# Surrogate-model predictions for real and hypothetical materials

* Na3Ca4Cr3FeF23 (P1): ML-r²SCAN+U and HSE06 low-frequency dielectric constant 7.1
* CaMgSe2 (P3121): ML-HSEsol low-frequency dielectric constant 11.8
* Ac2TiO5 (Pnma): ML-r²SCANh low-frequency dielectric constant 22.2
* CaGa2B2O7 (Cmcm): ML-r²SCANh low-frequency dielectric constant 8.5